Estimates for ideal, clean interfaces

rock salt-structured LiF (110) with a Sr (001) overlayer | ML-estimated r2SCAN+rVV10 (remark: this method failed a lab check: a work of adhesion's change between two substrates) | interface separation energy 0.48 J/m²